According to ML-r2SCAN on a learned potential's paths, vacancy-mediated Zr self-diffusion in KZr6C4Te4 in #10 (path: the easiest) has a diffusion energy barrier of 2.24 eV.
At the ML-r2SCAN on a learned potential's paths level, vacancy-mediated Ba self-diffusion in barium peroxide (BaO2) in #139 (ion charge: 2, path: the easiest) shows a diffusion energy barrier of 1.16 eV.
According to ML-HSE06 on a learned potential's paths, Te migration by the vacancy mechanism in MgIn2Te4 in I-4 (charge: 2, path: the easiest) has a diffusion energy barrier of 1.04 eV.
At the ML-r2SCAN on a learned potential's paths level, vacancy-mediated Ru self-diffusion in SnRu7 in #187 (path: the easiest) shows a diffusion energy barrier of 1.91 eV.
According to ML-r2SCAN on a learned potential's paths, vacancy-mediated Te self-diffusion in MgIn6Te7 in #148 (path: the easiest) has a diffusion energy barrier of 1.19 eV.
According to ML-HSE06 on a learned potential's paths, O migration by the vacancy mechanism in BiMg2VO6 in Cmcm (charge: -2, path: the easiest) has a diffusion energy barrier of 0.76 eV.
At the ML-r2SCAN on a learned potential's paths level, vacancy-mediated Ge self-diffusion in FeNi15Ge4 in #123 (path: the easiest) shows a diffusion energy barrier of 1.83 eV.
At the ML-r2SCAN+rVV10 on a learned potential's paths level, As migration by the interstitial mechanism in HgGa2SnAs4 in I-42m (path: the easiest) shows a diffusion energy barrier of 0.51 eV.
At the ML-r2SCAN+U on a learned potential's paths level, Pb migration by the vacancy mechanism in Pb2MnO4 in I41/acd (charge: 2, path: the easiest) shows a diffusion energy barrier of 1.40 eV.
At the ML-HSE06 on a learned potential's paths level, vacancy-mediated Cs self-diffusion in Cs2RuONI5 in #62 (ion charge: 1, path: the easiest) shows a diffusion energy barrier of 0.55 eV.
According to ML-HSE06 on a learned potential's paths, vacancy-mediated Bi self-diffusion in BVO (BiVO4) in #88 (ion charge: 3, path: the easiest) has a diffusion energy barrier of 2.52 eV.
At the ML-HSE06 on a learned potential's paths level, vacancy-mediated Ca self-diffusion in Ca3Ga2O6 in #139 (ion charge: 2, path: the easiest) shows a diffusion energy barrier of 0.67 eV.
According to ML-r2SCAN on a learned potential's paths, vacancy-mediated O self-diffusion in BiGaO3 in #62 (ion charge: -2, path: the easiest) has a diffusion energy barrier of 0.54 eV.
At the ML-r2SCAN on a learned potential's paths level, vacancy-mediated N self-diffusion in CaN in #225 (path: the easiest) shows a diffusion energy barrier of 1.57 eV.
According to ML-r2SCAN on a learned potential's paths, vacancy-mediated N self-diffusion in hafnium mononitride (HfN) in #225 (path: the easiest) has a diffusion energy barrier of 3.29 eV.
At the ML-r2SCAN on a learned potential's paths level, vacancy-mediated O self-diffusion in lutetia (Lu2O3) in #114 (ion charge: -2, path: the easiest) shows a diffusion energy barrier of 0.68 eV.
At the ML-r2SCAN+U on a learned potential's paths level, vacancy-mediated Mg self-diffusion in Mg2Mo3O8 in #186 (ion charge: 2, path: the easiest) shows a diffusion energy barrier of 1.15 eV.
According to ML-r2SCAN on a learned potential's paths, vacancy-mediated P self-diffusion in V2P3 in #62 (path: the easiest) has a diffusion energy barrier of 0.74 eV.
According to ML-r2SCAN+rVV10 on a learned potential's paths, vacancy-mediated Sn self-diffusion in ordered Sn0.5Ge0.5Te in #6 (ion charge: 2, path: the easiest) has a diffusion energy barrier of 1.51 eV.
According to ML-r2SCAN on a learned potential's paths, interstitial Ge (Ge_i) diffusion in YIrGe3 in #65 (path: the easiest) has a diffusion energy barrier of 0.41 eV.
At the ML-r2SCAN on a learned potential's paths level, vacancy-mediated S self-diffusion in Ru7IrS16 in #71 (path: the easiest) shows a diffusion energy barrier of 1.82 eV.
According to ML-r2SCAN on a learned potential's paths, vacancy-mediated Co self-diffusion in MnCo4Ge6 in #121 (path: the easiest) has a diffusion energy barrier of 1.92 eV.
At the ML-r2SCAN on a learned potential's paths level, vacancy-mediated Ca self-diffusion in Ca6NiPd in #163 (path: the easiest) shows a diffusion energy barrier of 0.38 eV.
According to ML-r2SCAN+U on a learned potential's paths, Sr migration by the vacancy mechanism in SrWO4 in Cmmm (charge: 3, path: the easiest) has a diffusion energy barrier of 1.39 eV.
At the ML-r2SCAN+rVV10 on a learned potential's paths level, vacancy-mediated C self-diffusion in carbon monoxide (CO) in #62 (ion charge: 2, path: the easiest) shows a diffusion energy barrier of 0.75 eV.
According to ML-r2SCAN+rVV10 on a learned potential's paths, Se migration by the interstitial mechanism in Be4TeSe3 in P-43m (path: the easiest) has a diffusion energy barrier of 0.41 eV.
At the ML-r2SCAN on a learned potential's paths level, O migration by the vacancy mechanism in GeWO5 in I-4 (charge: -2, path: the easiest) shows a diffusion energy barrier of 1.12 eV.
According to ML-r2SCAN on a learned potential's paths, vacancy-mediated Al self-diffusion in WAl2 in #181 (path: the easiest) has a diffusion energy barrier of 0.49 eV.
At the ML-r2SCAN on a learned potential's paths level, vacancy-mediated Ti self-diffusion in Ti5Sb3 in #140 (path: the easiest) shows a diffusion energy barrier of 1.13 eV.
At the ML-HSE06 on a learned potential's paths level, Si migration by the interstitial mechanism in RbAcSiSe4 in P21/m (charge: 2, path: the easiest) shows a diffusion energy barrier of 0.59 eV.
At the ML-r2SCAN on a learned potential's paths level, interstitial Ti (Ti_i) diffusion in Ti2InN in #160 (path: the easiest) shows a diffusion energy barrier of 0.82 eV.
According to ML-HSE06 on a learned potential's paths, vacancy-mediated Ir self-diffusion in Ir2Ga2O7 in #12 (ion charge: 2, path: the easiest) has a diffusion energy barrier of 2.23 eV.